Estimated by a model fitted to DFT

1. film of R3̄m NaInSe₂(101̄4) on Pnma SrHfO₃(010): ML-estimated r2SCAN+rVV10 work of separation (WoS) 1.12 J/m2
2. P4/mmm K2PtCl4(001) on I-42m Zr3GeO8(001): ML-estimated r2SCAN+rVV10 work of separation (WoS) 0.28 J/m2
3. film of Pnma NaMgF₃(001) on Im3̄ IrSb₃(110): ML-estimated r2SCAN+rVV10 work of separation (WoS) 0.4 J/m2
4. film of R3̄m CuAlO₂(011̄2) on I4̄2d MgGeP₂(101): ML-estimated r2SCAN+rVV10 work of separation (WoS) 1.08 J/m2
5. film of P4/nmm ZrS(001) on P4₂/mmc PtS(101): ML-estimated r2SCAN+rVV10 (remark: this method failed a lab check: work of separation) work of separation (WoS) 1.84 J/m2
6. film of Fm3̄m HfO₂(110) on Pm3̄m Ca₃SnO(110): ML-estimated r2SCAN+rVV10 work of separation (WoS) 1.58 J/m2
7. film of Fm3̄m Ag(110) on Fddd Ag₂SO₄(011): ML-estimated r2SCAN+rVV10 (remark: this method failed a lab check: work of separation) work of separation (WoS) 1.42 J/m2
8. film of Pm3̄m RuAl(110) on P3̄m1 Ti₂O(011̄1): ML-estimated r2SCAN+rVV10 work of separation (WoS) 3.86 J/m2
9. film of I4/mcm Hf₂Ge(112) on P2₁/m HfSe₃(001): ML-estimated r2SCAN+rVV10 (remark: this method failed a lab check: work of separation) work of separation (WoS) 1.84 J/m2
10. film of P6₃/mmc Mg(0001) on Cmcm InVO₄(010): ML-estimated r2SCAN+rVV10 (remark: this method failed a lab check: work of separation) work of separation (WoS) 1.99 J/m2
11. film of R3̄m TlBiTe₂(011̄2) on P4̄2₁m BaS₃(100): ML-estimated r2SCAN+rVV10 work of separation (WoS) 0.38 J/m2
12. film of Pm3̄m ScRh₃(100) on Pa3̄ RuSe₂(100): ML-estimated r2SCAN+rVV10 (remark: this method failed a lab check: work of separation) work of separation (WoS) 2.65 J/m2